BaVTi2O7 in I4/m, (103) surface, from the bulk band edges by ML-HSE06 => ionization energy 6.65 eV
ScAl10Ga7N18 in P41212, (100) surface plane, from the bulk band edges by ML-r2SCAN => ionization energy 5.88 eV
CsAu3Se2 in P-3m1, (01-12) surface, from the bulk band edges by ML-r2SCAN+rVV10 => ionization energy 4.99 eV
K3Li3Lu2V4O16 in P2/c, (11-1) surface plane, from the bulk band edges by ML-r2SCAN+rVV10 => ionization energy 6.46 eV
Sr3PbF8 in I4/mmm, (102) surface plane, from the bulk band edges by ML-r2SCAN => ionization energy 6.96 eV
Sr4B2ON4 in Cmce, (001) surface plane, from the bulk band edges by ML-r2SCAN => ionization energy 4.17 eV
Sr3MnCr2O8 in P21, (001) surface, from the bulk band edges by ML-HSE06 => ionization energy 4.29 eV
AgGeTaO5 in C2/c, (100) surface plane, from the bulk band edges by ML-HSE06 => ionization energy 7.25 eV
KPrCdTe3 in Cmm2, (001) surface, from the bulk band edges by ML-HSE06 (remark: 4f levels left out) => ionization energy 4.94 eV
Ni4Mo2S5O5 in Cm, (112) surface, from the bulk band edges by ML-r2SCAN => ionization energy 5.82 eV
InPSe2Zn2 in C2, (100) surface plane, from the bulk band edges by ML-HSE06 => ionization energy 5.96 eV
Y7HgMn8Te8O48 in P1, (-112) surface plane, from the bulk band edges by ML-HSE06 => ionization energy 7.05 eV
delafossite CuMnO2 in R-3m, (01-18) surface plane, from the bulk band edges by ML-HSE06 => ionization energy 5.41 eV
SrMnTeO6 in P312, (0001) surface plane, from the bulk band edges by ML-HSE06 => ionization energy 5.26 eV
Ca2NiSi2O7 in P-421m, (001) surface plane, from the bulk band edges by ML-HSE06 => ionization energy 4.14 eV
RaSi4(PO4)6 in R-3, (10-14) surface, from the bulk band edges by ML-HSE06 => ionization energy 9.19 eV